Estimates for ideal, clean interfaces

ML-predicted r²SCAN+rVV10 run on P-6m2 MoP(10-11)/Fm-3m Pt(111) interface finished: work of separation = 4.2 J/m²
ML-predicted r²SCAN+rVV10 run on Im-3m K(100) on Pnma MoGe2(101) finished: work of separation = 1.3 J/m²
ML-predicted r²SCAN+rVV10 run on F-43m SiC(110)/Fm-3m RbCl(110) interface finished: work of separation = 0.5 J/m²
ML-predicted r²SCAN+rVV10 run on P4/mmm NbRu(111)/P63/mmc Os(0001) interface finished: work of separation = 5.1 J/m²
ML-predicted r²SCAN+rVV10 run on P-3m1 PtTe2(0001)/Fm-3m Al(110) interface finished: work of separation = 0.8 J/m²
ML-predicted r²SCAN+rVV10 run on Al(001) on Zr-ended SrZrO3(010) (orthorhombic perovskite structure) (remark: this method failed a lab check: a work of adhesion's change between two substrates) finished: work of separation = 1.2 J/m²
ML-predicted r²SCAN+rVV10 run on P63/mmc Os(0001)/Imm2 SrSi6N8(010) interface (remark: this method failed a lab check: work of separation) finished: work of separation = 3.2 J/m²
ML-predicted r²SCAN+rVV10 run on Fm-3m ZrC(100)/R-3 ZnPdF6(01-12) interface (remark: this method failed a lab check: work of separation) finished: work of separation = 2.9 J/m²